Estimates, from a fitted model

Table. ML-estimated forbidden gap [electron-volts].
Cu0.892Ga4.4024Lu1.1006Se7.605: 1.88
Ca0.66Eu0.34ZrO3: 2.84
Na3O5Cl: 6.11
Co7O12Ca: 0.64
V0.95Ti0.05Se: 0.58
ErNi0.96Sb0.9Te0.1: 0.17
Pr2WO6: 3.59
Sr2HfS4: 1.98
Ba10Ge16(B2O17)3: 5.10
Ga6Te8Zn3Se4: 1.83
EuTm1.9Lu0.1O4: 2.69
Al0.92La0.08P: 1.95
MoO5P0.3As0.7: 2.56
K3Y(AsO4)2: 5.38
InN0.97O0.03: 0.93
Ba3Ti2S7: 0.75
Rb3TlInGaS6: 2.69
SmGa0.2Sc0.8O3: 5.33
Rb4Cu3Bi9S17: 0.66
Na1.5K0.5CdSn2Se6: 2.05
Cd0.27Sr0.73F2: 8.13
Al0.41Ga0.59As: 1.95
Tl2ZnSn0.05Ge0.95S4: 2.34
Mn2Tl2Te7: 0.35
Y4P3S10: 2.64
AlLa3S7Zn [P63]: 3.08
CdS0.75Te0.25: 1.84
Sr3GaS3.93O0.07Cl: 3.72
Sr2Cd2Cu2S5: 2.28
Sr5Ga4Se10: 2.26
BaZrS0.47Se2.53 [Pnma]: 1.33
NiBi2MoO7: 2.39